{"formula": "silicon tantalum aluminum oxynitride glass (Si₀.₈₂Ta₀.₁₆Al₀.₀₂O₁.₀₃₅N₀.₆₉)", "xc": "ML-r²SCAN", "remark": "a learned potential made the glass", "per-atom formation energy [eV atom⁻¹]": -2.06}
{"formula": "Se₀.₅₃Sb₀.₂₄Ge₀.₁₄Ga₀.₀₉ glass", "xc": "ML-r²SCAN+D3", "remark": "a learned potential made the glass", "per-atom formation energy [eV atom⁻¹]": -0.23}
{"formula": "amorphous Ge17Ga9S60Te14", "xc": "ML-r²SCAN+D3", "remark": "a learned potential made the glass", "per-atom formation energy [eV atom⁻¹]": -0.25}
{"formula": "Te₀.₅₂As₀.₂₇Sb₀.₂₁ glass", "xc": "ML-r²SCAN+D3", "remark": "a learned potential made the glass", "per-atom formation energy [eV atom⁻¹]": 0.07}
{"formula": "Ga₀.₅₅Si₀.₄₅O₁.₇₂ glass", "xc": "ML-r²SCAN", "remark": "a learned potential made the glass", "per-atom formation energy [eV atom⁻¹]": -2.58}
{"formula": "silicon tantalum oxynitride glass (Si₀.₆₄Ta₀.₃₆O₁.₆₄N₀.₃₆)", "xc": "ML-r²SCAN", "remark": "a learned potential made the glass", "per-atom formation energy [eV atom⁻¹]": -2.51}
{"formula": "silicon magnesium oxynitride glass (Si₀.₈₂Mg₀.₁₈O₁.₆₁N₀.₁₄)", "xc": "ML-r²SCAN", "remark": "a learned potential made the glass", "per-atom formation energy [eV atom⁻¹]": -2.73}
{"formula": "silicon magnesium aluminum titanium oxynitride glass (Si₀.₃₅Mg₀.₃₄Al₀.₂₅Ti₀.₀₆O₁.₀₇₉N₀.₃₀₄)", "xc": "ML-r²SCAN", "remark": "a learned potential made the glass", "per-atom formation energy [eV atom⁻¹]": -2.54}